ML estimates for real and hypothetical materials

ML-DFT-HSE06 predicts that Cl18 H1 Li6 Np6 (space group P1) has an electronic permittivity of 4.27.